Fe on AlN(000-1) / ML-r2SCAN / interface energy 4.55 J/m²